- sodium indium gallium selenide Na3In2GaSe6 (C2): ML-DFT-r2SCAN mean lattice thermal conductivity with one isotope of each element at 300 K by the Boltzmann equation in r2SCAN 0.7 W/(m K)